All values below are estimates from a machine-learned model of what the named method would give, not calculations or measurements. Some random noise has been added.

The separation energy per unit area (after relaxation, impurity kept on the side that minimizes the energy) that ML-estimated r²SCAN assigns to the Au(001)/Fe2P-type Pd₂Si(112̄1) stack with N at an areal density of 11.3 nm^-2 between the layers (remark: not checked against measurements) is about 0.07 J/m^2.
We report the ML-estimated r²SCAN segregation energy (best interface site versus semiconductor bulk, negative values favour pile-up) for Cr at an interstitial site at the plane of contact between MoAl₅ and Ge(111) (remark: an idealized interface) as -3.00 eV.
ML-estimated HSE06 binding energy (positive if they attract) (between neutral defects) for an interstitial B atom neighboring S at the F position in cubic CaF2: 7.4 eV.
Result for Au at an interstitial site at the interface between Sc₅Si₃ and SiGe(001) (remark: an idealized interface), ML-estimated r²SCAN level, bulk-to-interface segregation energy: -3.6 eV.
The ML-estimated HSE06 number for the complex binding energy for neutral defects (positive = bound) of Mo on Ti's site next to interstitial Nb in rutile TiO2 (P42/mnm) is 2.4 eV.
Method: ML-estimated r²SCAN+rVV10; property: work of separation after relaxation; structure: La(111) deposited over 1.4e15 Al atoms per square centimetre on MnP-type PdSi(011) (remark: this method has passed no lab check, and failed one on pairs that react); value: 2.6 J/m^2.
Within the ML-estimated r²SCAN+rVV10 approximation, the relaxed work of separation (impurity left on the energetically preferred surface) for the Ni(111)/matlockite-type LaOBr(001) interface with 4.7 Cr atoms per square nanometre (remark: this method failed a lab check: a work of adhesion's change between two substrates) takes the value 0.45 J/m^2.
Within the ML-estimated r²SCAN+rVV10 approximation, the relaxed separation energy per unit area for Ni(111)/rutile-type RuO₂(110) with 3.8 atoms of Mg per square nanometre between film and substrate (remark: this method has passed no lab check, and failed one on pairs that react) takes the value about 2.0 J/m^2.
The ML-estimated HSE06 result for the pair binding energy (positive if bound) for neutral defects of Si-site Re paired with Si-site S (Re_Si–S_Si) in zinc-blende Si0.5Ge0.5 (ordered alloy) is about 1.3 eV.
As for Zn occupying one Ge site sitting between the ScAs film and the Ge(111) surface (remark: an idealized interface), the interface segregation energy with ML-estimated r²SCAN comes out at -0.9 eV.
For Cd(0001) deposited over H at a coverage of 1.43 ML on anti-rutile-type Ti₂N(110) (remark: this method has passed no lab check, and failed one on pairs that react), the ML-estimated r²SCAN+rVV10 interfacial work of separation (both surfaces relaxed, impurity retained by the one that binds it more strongly) is about 1.2 J/m^2.
